crystal; symmetry; system; method; remark; (+/0) CTL above the VBM [eV]
NaPO3; P-1, No. 2; sodium self-interstitial (Na_{i}); ML-HSE06; further charges may be stable; 6.52
HgMg3S4; P-43m, No. 215; magnesium self-interstitial (Mg_{i}); ML-HSE06; further charges may be stable; 2.77
Zr3N4; I-43d, No. 220; tantalum incorporated on the zirconium sublattice (TaZr); ML-r2SCAN with HSE06 band edges; further charges may be stable; 1.60
YAlO3 perovskite; -; oxygen vacancy (VO); ML-DD-RSH-CAM; further charges may be stable; 5.00
BaTiF6; R-3m, No. 166; indium incorporated on the titanium sublattice (InTi); ML-DD-RSH-CAM; further charges may be stable; 2.38
MgCdZn2Te4; I-42m, No. 121; promethium incorporated on the magnesium sublattice (PmMg); ML-r2SCAN+rVV10 with HSE06 band edges; "further charges may be stable; 4f levels left out"; 2.11
ZrMo2Se4; P-1, No. 2; fluorine incorporated on the selenium sublattice (FSe); ML-r2SCAN with HSE06 band edges; further charges may be stable; 0.80
CsSrTlTeS3; P-3m1, No. 164; thallium self-interstitial (Tl_{i}); ML-r2SCAN+rVV10 with HSE06 band edges; further charges may be stable; 1.22
Zn6TiO8; Fm-3m, No. 225; oxygen vacancy (VO); ML-r2SCAN with HSE06 band edges; further charges may be stable; 2.78
weberite Ca2Sb2O7; -; lanthanum incorporated on the calcium sublattice (LaCa); ML-HSE06; further charges may be stable; 3.80
Bi2Te2S; R-3m, No. 166; antisite tellurium on the bismuth sublattice (TeBi); ML-r2SCAN+rVV10 with HSE06 band edges; further charges may be stable; 0.71
C8H4F3N; P2_1/c, No. 14; oxygen incorporated on the fluorine sublattice (OF); ML-r2SCAN+rVV10 with HSE06 band edges; further charges may be stable; 0.22
CaMnSiS4; Ama2, No. 40; calcium vacancy (VCa); ML-DD-RSH-CAM; further charges may be stable; 0.58
C9H5N3; P2_1/c, No. 14; oxygen incorporated on the nitrogen sublattice (ON); ML-HSE06; further charges may be stable; 1.21
BaGe2P2; P4_2mc, No. 105; selenium incorporated on the phosphorus sublattice (SeP); ML-DD-RSH-CAM; further charges may be stable; 1.20
HgWO3F2; P2_1/m, No. 11; sulfur incorporated on the fluorine sublattice (SF); ML-HSE06; further charges may be stable; 2.29
NaGa2PS2; I-4m2; Mn on Ga's site; ML-r2SCAN with HSE06 band edges; further charges may be stable; 0.41
wurtzite-stannite Cu2CdSiSe4; -; magnesium incorporated on the copper sublattice (MgCu); ML-HSE06; further charges may be stable; 1.56
Ba9Sc2InSb9; Cmce, No. 64; antisite antimony on the indium sublattice (SbIn); ML-DD-RSH-CAM; further charges may be stable; 0.52
Nb2Sb4O15; C2/c, No. 15; antimony vacancy (VSb); ML-HSE06; further charges may be stable; 1.43
Hf3O3N2; Cmcm, No. 63; interstitial hydrogen (H_{i}); ML-HSE06; further charges may be stable; 3.24
Ga3AlN4; Pm, No. 6; antisite nitrogen on the gallium sublattice (NGa); ML-r2SCAN with HSE06 band edges; further charges may be stable; 2.01
LuSc2In3Se6; C2/m, No. 12; antisite lutetium on the indium sublattice (LuIn); ML-r2SCAN+rVV10 with HSE06 band edges; further charges may be stable; 0.59
Ta2RuPtSn2; I-42d; Sb on Sn's site; ML-r2SCAN with HSE06 band edges; further charges may be stable; 1.38
Bi2Si3O9; P63/m; P on Si's site; ML-DD-RSH-CAM; further charges may be stable; 5.42
BaRa3S2O2; P4/nmm, No. 129; sulfur vacancy (VS); ML-HSE06; further charges may be stable; 2.82
CsCa2Si3O8(OH); P-1, No. 2; hydrogen vacancy (VH); ML-HSE06; further charges may be stable; 0.49
CaMn2PN; Cmcm, No. 63; antisite phosphorus on the nitrogen sublattice (PN); ML-DD-RSH-CAM; further charges may be stable; 0.09
Ba2Mg3F10; C2/m; Ba on Mg's site; ML-HSE06; further charges may be stable; 2.21
TiO2; Fm-3m, No. 225; tantalum incorporated on the titanium sublattice (TaTi); ML-HSE06; further charges may be stable; 3.32
MoO3; Pna2_1, No. 33; interstitial hydrogen (H_{i}); ML-HSE06; further charges may be stable; 2.95
MgCN2; R-3m, No. 166; nickel incorporated on the magnesium sublattice (NiMg); ML-HSE06; further charges may be stable; 0.12